Surrogate-model predictions

1. cubic NbIr3(110)/cubic ZrRu(100) interface: ML-predicted r2SCAN+rVV10 W_sep 5.4 J m-2
2. cubic YB12(100)/cubic LaRu2(110) interface: ML-predicted r2SCAN+rVV10 W_sep 4.4 J m-2
3. hexagonal ZnO(10-10)/orthorhombic Ca2Sn(100) interface: ML-predicted r2SCAN+rVV10 W_sep 1.9 J m-2
4. Fm-3m K2SiF6(111) on P-3m1 MgI2(0001): ML-predicted r2SCAN+rVV10 W_sep 0.2 J m-2
5. orthorhombic Na2PtO2(001)/cubic KCl(110) interface: ML-predicted r2SCAN+rVV10 W_sep 0.5 J m-2
6. cubic ThN(111)/tetragonal Mo5Ge3(101) interface: ML-predicted r2SCAN+rVV10 W_sep 3.5 J m-2
7. P63/mmc Re(10-11) on Pnma SrCaGe(100): ML-predicted r2SCAN+rVV10 (remark: this method failed a lab check: work of separation) W_sep 1.5 J m-2
8. trigonal Sb2Te(0001)/orthorhombic TlAgTe(001) interface: ML-predicted r2SCAN+rVV10 (remark: this method failed a lab check: work of separation) W_sep 0.2 J m-2
9. monoclinic NdS2(100)/orthorhombic BaTiO3(100) interface: ML-predicted r2SCAN+rVV10 W_sep 1.7 J m-2
10. cubic LaRu2(111)/cubic TiIr3(111) interface: ML-predicted r2SCAN+rVV10 W_sep 3.8 J m-2
11. P42/mnm SnO2(101) on P63/mmc WS2(0001): ML-predicted r2SCAN+rVV10 W_sep 0.4 J m-2
12. hexagonal AlB2(0001)/cubic ErMg(100) interface: ML-predicted r2SCAN+rVV10 W_sep 3.9 J m-2
13. Fd-3m LiGa(110) on Fm-3m HfN(100): ML-predicted r2SCAN+rVV10 W_sep 1.6 J m-2
14. cubic Ag(100)/orthorhombic Ta3I7(001) interface: ML-predicted r2SCAN+rVV10 (remark: this method failed a lab check: work of separation) W_sep 0.5 J m-2
15. cubic NbFeSb(100)/tetragonal Pb2ZrTiO6(110) [perovskite (100)] interface: ML-predicted r2SCAN+rVV10 W_sep 1.8 J m-2
16. rhombohedral YOF(0001)/orthorhombic DyCl3(021) interface: ML-predicted r2SCAN+rVV10 W_sep 0.3 J m-2